Surrogate-model predictions for known or invented materials

We ran an ML model of an optimally tuned hybrid with spin-orbit coupling on orthorhombic CsVO6Se [Pbcm] and found that its estimated band gap is 5.18 eV.
We ran ML-HSE06 hybrid DFT on rhombohedral ZnTiO3 (zinc metatitanate) [R3c] and found that its estimated band gap is 4.60 eV.